A fitted model's guesses (not simulated directly)

* AlxGa1−xSb (x = 0.4375)/InxGa1−xAs (x = 0.8125) heterostructure, (001) orientation, at the in-plane lattice constant of GaP: ML-HSE06+SOC (remark: this method failed a lab check) conduction-band offset (In0.8125Ga0.1875As minus Al0.4375Ga0.5625Sb) -0.23 eV
* Sn4Ni2Sr3 (C2/m, monoclinic): ML-DFT-r2SCAN ω_p 2.99 eV